Machine-learning estimates, not calculations

Formula	Theory	Remark	Work of separation [J/m²]
tetragonal CoPt(101)/fcc Pt(100) stack	ML-r²SCAN+rVV10	-	4.03
CsCl-type SmRh(110)/B2 TiRe(111) stack	ML-r²SCAN+rVV10	-	3.71
hexagonal SrAgP(0001)/trigonal BaMg₂P₂(0001) stack	ML-r²SCAN+rVV10	-	1.42
Pm-3m HfRu(100) on P-1 HfZrO4(110) [baddeleyite (110)]	ML-r²SCAN+rVV10	this method failed a lab check: work of separation	2.3
orthorhombic V₂B₃(010)/rhombohedral CaGa₂As₂(10-14) stack	ML-r²SCAN+rVV10	this method failed a lab check: work of separation	2.17
cubic Fe(110)/hexagonal Ta₂AlC(0001) stack	ML-r²SCAN+rVV10	-	5.31
orthorhombic TiSi(110)/orthorhombic CaAg(010) stack	ML-r²SCAN+rVV10	-	1.61
Fm-3m YN(100) on P63mc CdS(10-10)	ML-r²SCAN+rVV10	-	0.9
R-3m Ti5Al2C3(0001) on F-43m BN(111)B	ML-r²SCAN+rVV10	this method failed a lab check: work of separation	4.06
cubic Nb₃Sn(111)/hexagonal Pt₂B(0001) stack	ML-r²SCAN+rVV10	-	4.11
cubic ZrIr₃(100)/cubic TiC(100) stack	ML-r²SCAN+rVV10	-	3.85
orthorhombic ZrSi(010)/rhombohedral InF₃(10-14) stack	ML-r²SCAN+rVV10	this method failed a lab check: work of separation	1.1
tetragonal ZrAl₃(101)/rhombohedral Ba₃Nb₂O₈(01-12) stack	ML-r²SCAN+rVV10	this method failed a lab check: work of separation	1.04
I-42d AgInSe2(101) on F-43m YNiSb(100)	ML-r²SCAN+rVV10	-	1.39
rhombohedral Bi₄Se₃(0001)/cubic ScAl₃(111) stack	ML-r²SCAN+rVV10	-	0.81
Ag(111) on TiAl-terminated antiperovskite-type Ti₃AlN(001)	ML-r²SCAN+rVV10	this method has passed no lab check, and failed one on pairs that react	2.36